Estimated by a model fitted to DFT

ML-predicted HSE06 gives a single K interstitial paired with Sr occupying one Ga site at nearest-neighbour distance in wurtzite GaN (space group P63mc) (remark: shallow levels aren't counted) a ε(+1/0) − E_V of 0.34 eV.
surrogate HSE06 gives a complex of indium replacing a tin atom and an Y_Sn substitution in rutile SnO2 a E_B (neutral) of 0.72 eV.
surrogate HSE06 predicts that a nearest-neighbor pair of Y at an Al site and Lu on the Al site in wurtzite AlN has a fixed-charge binding energy for Lu_Al(0) + Y_Al(0) → Lu_Al–Y_Al(0) of -0.11 eV.
ML-estimated HSE06 predicts that a complex of substitutional Mg on the Si sublattice and Te in place of one Si atom in silicon (remark: shallow levels aren't counted) has a +1/0 level, VBM-referenced of 0.06 eV.
ML-predicted r2SCAN gives migration of interstitial palladium in ZnTe (space group F-43m) (zinc-blende, charge +2) a migration barrier of 0.64 eV.
ML-predicted HSE06 predicts that substitutional C on the S site in the first coordination shell of the Fe interstitial in 2H-MoS2 (space group P63/mmc) (remark: shallow levels aren't counted) has a position of the +1/0 level above the VBM of 0.25 eV.
estimated HSE06 gives the first-neighbour pair formed by an extra Cr atom between lattice sites and the Se-on-S substitution in tungstenite (WS2) (space group P63/mmc) a charge-conserving binding energy for Se_S(0) + Cr_i(0) → Se_S–Cr_i(0) of 0.03 eV.
ML-r2SCAN predicts that Pt migration by the interstitial mechanism in Si3N4 (space group P63/m) (β-phase, charge +2) has an activation energy for migration of 0.7 eV.
ML-predicted HSE06 gives the In_Ge substitutional defect next to the Na interstitial in rutile GeO2 (space group P42/mnm) a complex binding energy, In_Ge(0) + Na_i(+1) → In_Ge–Na_i(+1) of 0.22 eV.
estimated HSE06 hybrid DFT gives a defect pair of vanadium in an interstitial position and Be in an interstitial position in HfSiO$_4$ (space group No. 141) (remark: shallow levels aren't counted) a transition level above valence band (0/-1) of 5.73 eV.
ML-HSE06 gives Y occupying one Hf site adjacent to N at an interstitial site in ferroelectric orthorhombic HfO2 (remark: shallow levels aren't counted) a 0/-2 level relative to the VBM of 2.78 eV.
estimated HSE06 predicts that a nearest-neighbor pair of phosphorus at a selenium site and aluminum replacing a tungsten atom in 2H-WSe2 (space group P63/mmc) (remark: shallow levels aren't counted) has a ε(-2/-3) − E_V of 1.06 eV.
estimated HSE06 predicts that the nearest-neighbour configuration of Ga on the Y sublattice and a single As atom replacing Y in cubic Y2O3 (remark: shallow levels aren't counted) has a E(0/-2) − E_VBM of 4.18 eV.
estimated HSE06 predicts that the first-neighbour pair formed by substitutional B on the Zr site and a single W atom replacing Zr in baddeleyite (ZrO2) has a binding energy with pair and constituents neutral of 3.05 eV.
ML-HSE06 gives the 1NN complex of the Y_La substitutional defect with an interstitial Be atom in hexagonal La2O3 an association energy for Y_La(0) + Be_i(0) → Y_La–Be_i(0) of 0.18 eV.
ML-predicted HSE06 predicts that a molybdenum atom occupying a zirconium site beside an iodine atom occupying an oxygen site in zircon, ZrSiO4 (remark: shallow levels aren't counted) has a E(-1/-2) − E_VBM of 5.75 eV.
ML-predicted HSE06 predicts that the Cd_Hf-Se_O pair in Hf0.5Zr0.5O2 in hafnia's polar orthorhombic form, with Hf and Zr in alternate (001) planes has a binding energy (positive if they attract) (Cd_Hf(-2) + Se_O(+4) → Cd_Hf–Se_O(+2)) of 2.87 eV.
ML-HSE06 gives F(P) diffusing via V(P) [+3] in zinc-blende GaP a diffusion barrier of 2.49 eV.
ML-HSE06 gives the O vacancy in the first coordination shell of the K interstitial in θ-Al2O3 a Fermi-level-dependent binding energy at mid-gap of 0.52 eV.
ML-estimated HSE06 predicts that the Sb_Zn-F_i pair in zinc-blende ZnSe has an energy released by the reaction Sb_Zn(+1) + F_i(-1) → Sb_Zn–F_i(0) of 0.66 eV.
ML-predicted HSE06 predicts that Li on Ga's site next to interstitial Ga in monoclinic Ga2O3 has a binding energy of the pair in charge state +2 of 3.26 eV.
ML-HSE06 predicts that the first-neighbour pair formed by a single B atom replacing Si and Be occupying one C site in 4H-SiC has a binding energy for E_F pinned at mid-gap of 0.46 eV.
ML-HSE06 predicts that substitutional In on the Ga sublattice beside C on the As site in zinc-blende GaAs (space group F-43m) has a binding energy (Fermi level at the valence band's top) of 0.07 eV.
ML-predicted HSE06 predicts that Cd on Mg's site next to interstitial Cl in MgO (space group Fm-3m) has a charge-conserving binding energy for Cd_Mg(0) + Cl_i(0) → Cd_Mg–Cl_i(0) of 0.27 eV.